Surrogate-model predictions

Within ML-predicted DFT-HSE06, Lu on Hf's site next to a vacancy of O in HfSiO4 (I41/amd) (remark: shallow levels aren't counted) is found to have a transition level (1-/1+) above E$_v$ of 3.76 eV.
Pt on Si's site next to interstitial Be in 3C-SiC (F-43m) was studied in ML-estimated DFT-HSE06 (remark: shallow levels aren't counted), where its donor level (0/1+) above E$_v$ equals 0.82 eV.